Using Na<sub>2</sub>In<sub>1.5</sub>Ga<sub>0.5</sub>GeS<sub>6</sub>? Its ML-estimated band gap is 3.06 eV.
Ba<sub>3</sub>BeS<sub>4</sub> is associated with an ML-estimated band gap of 3.44 eV.
BeInGaS4 has a room-temperature ML-estimated band gap of 3.3 eV.
# ML-estimated E_g of K2ZnSb(OH)O3: 3.49 eV